Estimates from a network trained on simulations for possibly hypothetical materials (not calculations)

Q: What does ML-r2SCAN meta-GGA give for amorphous Sn0.82Si0.18O2 (remark: a learned potential made the glass)?
A: The εs is 12.7.

Task: estimate the ML-r2SCAN meta-GGA result for amorphous Zr0.68Ti0.32O2 (remark: a learned potential made the glass).
Answer: εs 25.5

Q: What does ML-r2SCAN meta-GGA give for amorphous Ca0.36Al0.34Zn0.3O1.17 (remark: a learned potential made the glass)?
A: The εs is 11.1.

Task: estimate the ML-r2SCAN meta-GGA result for amorphous Mg0.38In0.37Sn0.18Al0.07O1.4 (remark: a learned potential made the glass).
Answer: εs 13.5

Q: What does ML-r2SCAN meta-GGA give for amorphous Bi54Sr46 oxide (remark: a learned potential made the glass)?
A: The εs is 16.2.

Task: estimate the ML-r2SCAN meta-GGA result for amorphous Zr0.22Si0.56N0.22 (2.501 g/cm3) (remark: a learned potential made the glass).
Answer: εs 18.1

Task: estimate the ML-r2SCAN meta-GGA result for amorphous silicon aluminum oxynitride (Al/(Si+Al) = 0.39, N/(N+O) = 0.09) (remark: a learned potential made the glass).
Answer: εs 5.63

Task: estimate the ML-r2SCAN meta-GGA result for amorphous Nb79La21 oxide (remark: a learned potential made the glass).
Answer: εs 23.2

Q: What does ML-r2SCAN meta-GGA give for amorphous hafnium silicon zirconium oxynitride (Si/(Hf+Si+Zr) = 0.08, Zr/(Hf+Si+Zr) = 0.08, N/(N+O) = 0.5) (remark: a learned potential made the glass)?
A: The εs is 23.9.

Q: What does ML-r2SCAN meta-GGA give for amorphous B0.48Mg0.36K0.16O1.16 (remark: a learned potential made the glass)?
A: The εs is 6.55.

Q: What does ML-r2SCAN meta-GGA give for amorphous silicon boron zirconium oxynitride (B/(Si+B+Zr) = 0.25, Zr/(Si+B+Zr) = 0.07, N/(N+O) = 0.51) (remark: a learned potential made the glass)?
A: The εs is 6.58.

Q: What does ML-r2SCAN meta-GGA give for amorphous Ge47As12Sb8Te33 (remark: a learned potential made the glass)?
A: The εs is 29.5.

Task: estimate the ML-r2SCAN meta-GGA result for amorphous Al0.54Zr0.28Mg0.18O1.55 (remark: a learned potential made the glass).
Answer: εs 13.0

Q: What does ML-r2SCAN meta-GGA give for amorphous Ge0.41Te0.49Se0.1 (remark: a learned potential made the glass)?
A: The εs is 26.4.

Q: What does ML-r2SCAN meta-GGA give for a-GeO2-MgO-WO3-SnO2 (molar ratio 51:31:11:7) (remark: a learned potential made the glass)?
A: The εs is 9.1.

Q: What does ML-r2SCAN meta-GGA give for amorphous Hf0.5Ta0.43Ti0.07O2.215 (remark: a learned potential made the glass)?
A: The εs is 19.0.

Task: estimate the ML-r2SCAN meta-GGA result for amorphous Te0.71Sr0.29O1.71 (remark: a learned potential made the glass).
Answer: εs 16.1

Q: What does ML-r2SCAN meta-GGA give for amorphous Si45Sb26Se29 (remark: a learned potential made the glass)?
A: The εs is 14.8.

Q: What does ML-r2SCAN meta-GGA give for amorphous Hf0.6Mg0.27Lu0.13O1.665 (remark: a learned potential made the glass)?
A: The εs is 16.8.

Task: estimate the ML-r2SCAN meta-GGA result for amorphous In0.92Sn0.05Ga0.03Ox (remark: a learned potential made the glass).
Answer: εs 15.9

Task: estimate the ML-r2SCAN meta-GGA result for amorphous In0.75Te0.12Hf0.1Sn0.03O1.625 (remark: a learned potential made the glass).
Answer: εs 17.0

Task: estimate the ML-r2SCAN meta-GGA result for amorphous Si0.76Na0.2Ti0.04O1.7 (remark: a learned potential made the glass).
Answer: εs 5.05

Q: What does ML-r2SCAN meta-GGA give for amorphous hafnium aluminum barium oxynitride (Al/(Hf+Al+Ba) = 0.26, Ba/(Hf+Al+Ba) = 0.17, N/(N+O) = 0.55) (remark: a learned potential made the glass)?
A: The εs is 17.6.

Q: What does ML-r2SCAN meta-GGA give for amorphous Si0.57Al0.31Y0.12O1.785 (remark: a learned potential made the glass)?
A: The εs is 6.30.